# Values estimated by a neural network for materials that may not exist

According to ML-r2SCAN with HSE06's shift, amorphous Nb oxynitride with 15% N (remark: a learned potential made the glass; this method failed a lab check) has an estimated Tauc band gap of 3.52 eV.
According to ML-r²SCAN, Y3Ir9Pt9Au3Sb16 (R3m) has a shear modulus of elasticity of 43.8 GPa.
At the ML-r²SCAN level, the (101) surface of F2SbP (P-4m2) (from the bulk band edges) shows an IP of 5.68 eV.
According to ML-HSE06+SOC, the Mg0.125Cd0.875Se/In0.5625Al0.4375As0.4375Sb0.5625 interface (substrate: AlAs0.125Sb0.875(001)) (remark: this method failed a lab check) has a valence band lineup (Cd0.875Mg0.125Se measured from In0.5625Al0.4375As0.4375Sb0.5625) of -1.21 eV.
At the ML-r²SCAN level, Ni3Pt (031) (Pmmn) shows a work function of 4.92 eV.
At the ML-r2SCAN+rVV10 level, CuIn3Te5 (110) (P1) shows a surface energy γ of 0.46 J/m2.
At the ML-HSE level, LiCaGaAsS (R-3m) shows an estimated bandgap of 1.48 eV.
According to ML-r2SCAN+rVV10 with HSE06 band edges, a Ga dopant on a Zr site in NaAgZrSe3 (P21/m) (in the growth that favours it most) (remark: further charges may be stable) has a formation energy (E_F = E_g/2) of 0.76 eV.
According to an ML model of a learned potential, glassy Se-S-Ge-Si (30 at.% S, 26 at.% Ge and 10 at.% Si, balance Se) has a ρ_mass of 3.25 g/cc.
According to ML-r²SCAN, the (100) surface of MnFe4Si3 (Amm2) has an adsorption energy of COOH calculated with the r²SCAN functional of -1.49 eV.
At the ML-r2SCAN with hybrid band edges level, the a-Ti0.8La0.2O1.9/InAs insulator-semiconductor interface (remark: a learned potential made the glass; this method failed a lab check) shows a conduction band lineup (Ti0.8La0.2O1.9 measured from InAs) of 2.23 eV.
At the ML-r²SCAN level, B5As3Te3 (Cm) shows a formation energy from the elements of 0.07 eV atom⁻¹.
At the ML-r2SCAN+U and HSE06 level, BaMgCd2Ge2O6 (Pna21) shows an optical dielectric constant of 3.90.
At the ML-r²SCAN level, the CuAl2/InP (001) interface shows an interface energy of 0.68 J/m2.
According to ML-r2SCAN+rVV10 with HSE06 band edges, a Ti2InN (0001) (P63/mmc) contact to YCrO3 (100) (Pnma) (remark: this method failed a lab check) has a φ_Bn of 1.34 eV.
At the ML model of the study of a defect (r2SCAN, against HSE06's band edges, with one trapped carrier's self-interaction removed) level, a Ga dopant on a Ge site in alpha-Ge3N4 (remark: further charges may be stable) shows a defect formation energy (DFE) with E_F at the center of the band gap, under defect-favoring growth conditions of 0.93 eV.
According to ML-r²SCAN, glassy ITZO (Zn:Sn:In = 50:26:24) (remark: a learned potential made the glass) has a static dielectric constant of 14.9.
According to ML-r2SCAN+rVV10, I4/mmm KAgO(101) on C2/c Nb2O5(100) (remark: this method failed a lab check) has a W_sep of 0.95 J/m2.
At the ML-r2SCAN+rVV10 level, glassy niobium magnesium silicon indium oxide (Nb0.62Mg0.14Si0.13In0.11O2.115) (remark: a learned potential made the glass) shows a modulus of elasticity of 77 GPa.
According to ML-r2SCAN with HSE06 band edges, Zr2Si on β-Ga2O3(010) (remark: this method failed a lab check) has a φ_Bn of 0.13 eV.
According to ML-r2SCAN+rVV10 with HSE06 band edges, an Al dopant on a Ge site in Ge4SeS3 (P-1) (remark: further charges may be stable) has an ε(−/0) − E_v of 0.89 eV.
At the ML-DD-RSH-CAM level, a Ta-site vacancy in K3TaTe4 (Pmn21) (remark: further charges may be stable) shows an ε(0/+) − E_v of 1.17 eV.
At the ML-r²SCAN level, ZrTi4C5 (R-3m) shows a formation energy from the elements of -0.94 eV atom⁻¹.
At the ML-r2SCAN+rVV10 level, KMo2S3 (R-3m) shows a formation energy from the elements of -0.94 eV atom⁻¹.
At the ML-r²SCAN level, Ni8As3P3 (I-43d) (remark: without LO-TO splitting) shows a highest optical phonon frequency at Γ of 404 cm-1.
According to ML-r2SCAN+D4, La4SeS2 (R-3m) has a B_0 of 61 GPa.
At the ML-r²SCAN level, SrPbHf2O6 (Imm2) shows an estimated bandgap of 3.99 eV.
At the ML-HSE06+SOC level, the Ga0.8125In0.1875Sb/In0.0625Ga0.9375As0.25Sb0.75 interface (substrate: InP(001)) (remark: this method failed a lab check) shows a valence band lineup (In0.1875Ga0.8125Sb measured from In0.0625Ga0.9375As0.25Sb0.75) of 0.26 eV.
According to ML-r2SCAN+rVV10, CoNi3P2 (Ibam) has an estimated bandgap of 0.00 eV.
At the ML-r²SCAN level, Sn2OsRu (P213) shows a shear modulus of elasticity of 68 GPa.
According to ML-r²SCAN, LaRu2B5 (Immm) has an intraband plasma frequency of 4.19 eV.
According to ML-r2SCAN+rVV10, a stack of two BiGaO3 monolayers (remark: this method failed a lab check) has a work of separation W_sep of 0.451 J/m2.